# Approximate values from a learned model for real and hypothetical materials (not first-principles results)

crystal	functional	remark	n-type barrier height [eV]
TaPt₃/SiGe(100) Schottky junction	ML-r²SCAN with HSE06 band edges	this method failed a lab check	0.75
LaB₆/AlGaN₂(10-10) Schottky junction	ML-r²SCAN with HSE06 band edges	this method failed a lab check	1.59
ZrSi/β-Ga₂O₃(100) Schottky junction	ML-r²SCAN with HSE06 band edges	this method failed a lab check	0.13
LaGe/Ge(111) Schottky junction	ML-r²SCAN with HSE06 band edges	this method failed a lab check	0.50
V₃B₂/SiGe(100) Schottky junction	ML-r²SCAN with HSE06 band edges	this method failed a lab check	0.62
AuPb2 on AlGaN2(0001)	ML-r²SCAN with HSE06 band edges	this method failed a lab check	1.42
FeGe on AlGaN2(0001)	ML-r²SCAN with HSE06 band edges	this method failed a lab check	1.69
TiIr/InAlP₂(001) Schottky junction	ML-r²SCAN with HSE06 band edges	this method failed a lab check	0.96
YTe on AlN(10-10)	ML-r²SCAN with HSE06 band edges	this method failed a lab check	2.04
TiSe on 4H-SiC(0001)	ML-r²SCAN with HSE06 band edges	this method failed a lab check	0.75
InP₃/Ga₂AsP(001) Schottky junction	ML-r²SCAN with HSE06 band edges	this method failed a lab check	1.07
PdIn on H-terminated diamond(001)	ML-r²SCAN with HSE06 band edges	this method failed a lab check	4.91